Approximate values from a learned model for known or invented materials (not first-principles results)

We ran ML-r²SCAN on Tb2Ag4Ni3 [C2/m] and found that its lowest plasmon frequency is 10.6 eV.
When GaAuBa4 [C2/c] is calculated with ML-r²SCAN, the 650 nm reflectance is 55.2 %.
We ran ML-r²SCAN on CuBaAsF [P4/nmm] and found that its hydrostatic bulk modulus is 62 GPa.
When AgPtSbS2 [Cmc21] is calculated with ML-r²SCAN+rVV10, the Young's modulus of elasticity is 76 GPa.
We ran ML-r²SCAN+U+rVV10 on Ga3OF11 [Pc] and found that its c-axis hole mass m_h,c is 11.7 m0.
When Al2GaSn2CuHf3 [R-3m] is calculated with ML-r²SCAN, the product of resistivity and electron mean free path along the least favourable axis is 40.9 ×10⁻¹⁶ Ω m².
When Bi2Cu3P4 [C2/m] is calculated with ML-r²SCAN+rVV10, the density of states at the Fermi energy is 0.262 per eV per atom.
We ran ML-r²SCAN+rVV10 shifted to the HSE06 gap on LaSe2F [Pm] and found that its threshold energy for direct absorption of 10 per micrometer is 2.79 eV.
We ran ML-r²SCAN+rVV10 on ordered WSe0.5S1.5 [P3m1] (at 300 K) and found that its four-phonon scattering as a percentage of all scattering of heat-carrying phonons is 3.15.
When Al6V2TaTi2 [Cmmm] is calculated with ML-r²SCAN, the elastic stiffness C33 is 197 GPa.
We ran ML-r²SCAN on Li6Pb2O7 [P-1] (at 300 K) and found that its κ_L at 100 nm grain size is 1.92 W/m·K.
We ran ML-r²SCAN+rVV10 on monoclinic Al2O3(100) on top of tetragonal BaHI(001) and found that its interface dipole potential is -0.03 eV.
We ran ML-r²SCAN on BaNi2P3 [Cmcm] and found that its imaginary part of the dielectric constant due to interband transitions at 0.75 eV is 22.6.
When IrInAl2TiSc [Amm2] is calculated with ML-r²SCAN, the hyperbolic bandwidth is 0.000 eV.
We ran ML-r²SCAN on Pd6La2H [Fm-3m] and found that its imaginary part of the dielectric constant due to interband transitions at 2 eV is 16.3.
We ran ML-r²SCAN+rVV10 on C10H18Cl2O2 [P4bm] and found that its energy of cohesion is 4.29 eV per atom.